crystal; functional; remark; DC dielectric constant
amorphous Ge₂₄As₁₈S₅₈ (at.%); ML-DFT (r2SCAN); a learned potential made the glass; 7.9